{"compound": "Lu1 N2 Ta1", "space_group": "No. 35", "method": "ML-r2SCAN", "bulk modulus B0 [GPa]": 262}
{"compound": "La3 Sb4 Te4 Y1", "space_group": "No. 10", "method": "ML-r2SCAN+rVV10", "bulk modulus B0 [GPa]": 57}
{"compound": "Al2 As1 P3 Ti1", "space_group": "No. 62", "method": "ML-r2SCAN", "bulk modulus B0 [GPa]": 97}
{"compound": "Pt2 Se3 Zn3", "space_group": "No. 148", "method": "ML-r2SCAN+rVV10", "bulk modulus B0 [GPa]": 96}
{"compound": "Hg1 Mg3 Te4", "space_group": "No. 156", "method": "ML-r2SCAN+rVV10", "bulk modulus B0 [GPa]": 40}
{"compound": "Cd1 Hf2 Mg1 N6 V2", "space_group": "No. 31", "method": "ML-r2SCAN", "bulk modulus B0 [GPa]": 204}
{"compound": "As4 Cd1 Mg3 Zn2", "space_group": "No. 65", "method": "ML-PBEsol", "bulk modulus B0 [GPa]": 60}
{"compound": "La8 Sc13 Y8", "space_group": "No. 187", "method": "ML-PBEsol", "bulk modulus B0 [GPa]": 42}
{"compound": "Bi2 Cs2 In2 O1", "space_group": "No. 12", "method": "ML-r2SCAN+rVV10", "bulk modulus B0 [GPa]": 23}
{"compound": "O6 P2 Ti1", "space_group": "No. 58", "method": "ML-r2SCAN+U", "bulk modulus B0 [GPa]": 63}
{"compound": "Cu1 Ga11 Ti4", "space_group": "No. 139", "method": "ML-r2SCAN", "bulk modulus B0 [GPa]": 116}
{"compound": "Ag2 Cl6 Se1", "space_group": "No. 5", "method": "ML-r2SCAN+D4", "bulk modulus B0 [GPa]": 17}
{"compound": "Ca3FeS3F5", "space_group": "C2/m", "method": "ML-r2SCAN", "bulk modulus B0 [GPa]": 63}
{"compound": "V2SiTc4Ge", "space_group": "R3m", "method": "ML-r2SCAN", "bulk modulus B0 [GPa]": 265}
{"compound": "Ag1 Be2 F1 Ni2 O4", "space_group": "No. 2", "method": "ML-r2SCAN+U", "bulk modulus B0 [GPa]": 146}
{"compound": "Ca3 La1 O8 Ti2 Zr2", "space_group": "No. 99", "method": "ML-r2SCAN+rVV10", "bulk modulus B0 [GPa]": 153}